# Properties predicted by machine learning for known or invented materials

We ran ML-r²SCAN on AlN2O6F (P4bm) and found that its r2SCAN gap without SOC is 3.81 eV.